Estimated by a model fitted to DFT

compound; functional; remark; interfacial work of separation [J m-2]
titanium trialuminide (001)/Cs2Se3(010) junction; surrogate r²SCAN+rVV10; this method failed a lab check: work of separation; 1.55
P-3m1 Ag2F(01-11) on P63/mmc Hf2S(0001); surrogate r²SCAN+rVV10; -; 3.9
cobalt digermanide (201)/Bi4Se3(0001) junction; surrogate r²SCAN+rVV10; -; 0.79
P4/mmm Ba2Nb5O9(001) on I4/mmm In(001); surrogate r²SCAN+rVV10; -; 0.91
zirconium monosilicide (001)/magnesium diboride (10-10) junction; surrogate r²SCAN+rVV10; -; 3.75
tantalum disilicide (0001)/Sb2Te(0001) junction; surrogate r²SCAN+rVV10; -; 1.29
iron platinum (100)/VTc(111) junction; surrogate r²SCAN+rVV10; -; 5.24
copper indium sulfide (101)/tungsten disulfide (0001) junction; surrogate r²SCAN+rVV10; -; 0.26
Ti3B4(001)/Ti2GaN(0001) junction; surrogate r²SCAN+rVV10; -; 3.56
Fdd2 PtF4(100) on R-3c Ga2O3(01-12); surrogate r²SCAN+rVV10; -; 1.26
Mo5Ge3(100)/niobium phosphide (103) junction; surrogate r²SCAN+rVV10; -; 2.28
Bi4Se3(0001)/RbHoSe2(0001) junction; surrogate r²SCAN+rVV10; this method failed a lab check: work of separation; 0.28